Crystal	Space group	Case	Method	Remark	Result
hexagonal BN(0001) on top of trigonal AgScSe2(0001)	-	-	ML-r2SCAN+rVV10	this method failed a lab check	separation work 0.45 J/m2
Ag2CuF8	P21/c	-	ML-r2SCAN meta-GGA	-	shear modulus 15.2 GPa
Ti3ScS8	R-3m	-	ML-r2SCAN+rVV10	-	shear modulus 17.2 GPa
LiNbO2	R3m	N_O	ML-HSE06 hybrid DFT	further charges may be stable	(0/-1) defect level above the top of the valence band 0.09 eV
As20H12Cd3N14S6	P-1	(11-1)-oriented surface, from the bulk band edges	ML-HSE06 hybrid DFT	-	VBM depth below vacuum 5.78 eV
two-layer Li2SeO3	-	-	ML-r2SCAN+rVV10	this method failed a lab check	interfacial work of separation 0.254 J/m2
Li3Ga4Se8S4	P21/m	at 300 K	ML-r2SCAN meta-GGA	-	isotopically pure lattice thermal conductivity 1.11 W/(m K)
La2Ru2Cu15	R-3m	-	ML-r2SCAN meta-GGA	-	estimated band gap 0.00 eV